Zn (0001) bonded to BaO (110) (rock salt structure) by ML-r²SCAN+rVV10 (remark: this method failed a lab check) -> reversible work per unit area to separate the interface into two free surfaces 1.2 J/m²
TiAl₂–ZnO (101̄0) interface by ML-r²SCAN with HSE06 band edges (remark: this method failed a lab check) -> n-type Schottky barrier height -0.3 eV
Ca₂Hf₂OF₁₂ (Cm) by ML-r²SCAN+rVV10 -> effective hole mass 25 mₑ
Ni3(AsO4)2 (R-3m), As and Ni on each other's sites, charge: 0 by ML-r²SCAN+U -> total energy change on exchanging the positions of two nearby atoms 4.4 eV
GdO(NO3) (Pcca) by ML-r²SCAN+U -> effective hole mass 4 mₑ
Rb2PdBr3F (Amm2) by ML-hybrid DFT (HSE06) -> ε_inf 2.8
Fe₂Pd₃CuMg₆ (P3̄m1), (112̄0) slab by ML-DFT (PBEsol) -> surface energy per unit area 1.3 J/m²
β-Al0.5Ga1.5O3/β-Al1.25In0.5Ga0.25O3 on β-AlGaO3(−201) by an ML model of a dielectric-dependent hybrid+SOC (remark: this method failed a lab check) -> conduction band offset Ec(β-Al₁.₂₅In₀.₅Ga₀.₂₅O₃) − Ec(β-Al₀.₅Ga₁.₅O₃) 0.2 eV
BaTeS (Cmcm) by ML-r²SCAN+rVV10 (remark: without LO-TO splitting) -> top zone-centre optical mode 308 cm⁻¹
InGa₃N₄ (010) [wurtzite (11-20)]/InS (101) by ML-r²SCAN+rVV10 (remark: this method failed a lab check) -> work per unit area to separate the interface into two free surfaces 1.4 J/m²
Pa2SnO7 (R-3m), (11-23) surface by ML-DFT (r2SCAN) -> ionization energy 6.8 eV
CrNi (P4/mmm) by ML-DFT (PBEsol) -> incompressibility 259 GPa
KGeVO₅ (R3̄c) by ML-DFT (r2SCAN) -> electron effective mass m* 3 mₑ
Y7Nd8TiN16 (P-1) by ML-DFT (r2SCAN) -> rigidity modulus 106 GPa
SrCaCd₂O₄ (Cmmm) by ML-hybrid DFT (HSE06) -> ε_inf 4.1
Nb3BeB5 (P-62m), (10-11) surface by ML-DFT (r2SCAN) -> surface energy per unit area 2.8 J/m²